Estimates, from a fitted model

Columns: ML-estimated lattice parameter a [angstroms]; ML-estimated rigidity modulus [GPa]; ML-estimated Debye temperature [K]; ML-estimated Knoop hardness [HV]
Na9S3N (space group Pm-3m) | 6.7 20 363 160
LiInGe2Se6 (space group P-31c) | 6.7 15 204 220
Hf5Cd3Ga (space group P63/mcm) | 9.0 56 240 440
Tb2O2RuN2 (space group P-3m1) | 4.95 80 394 1100
Ca2HoRuO6 (space group Fm-3m) | 7.9 74 474 1000
Ba2La2Ti2Cu2O11 (space group P4/mmm) | 3.92 75 430 754
Ce0.3La0.7CrGe3 (space group P63/mmc) | 7.0 52 266 533
Rb1.29Na0.71NiO2 (space group I4/mmm) | 4.16 14 245 250